Surrogate-model predictions

Crystal & Functional & Remark & Work of separation [J/m²] \\
\hline
Na(111) [Im-3m] grown on BaTiO3(11-20) [R3m] & ML-r2SCAN+rVV10 & this method failed a lab check: work of separation & 0.83 \\
SnF3(110) [Fm-3m] grown on InN(11-20) [P63mc] & ML-r2SCAN+rVV10 & - & 0.87 \\
YOF(01-12) [R-3m] grown on MoO3(100) [Pnma] & ML-r2SCAN+rVV10 & - & 0.22 \\
Cs(110) [Im-3m] grown on GdGaO3(100) [Pnma] & ML-r2SCAN+rVV10 & this method failed a lab check: work of separation & 0.79 \\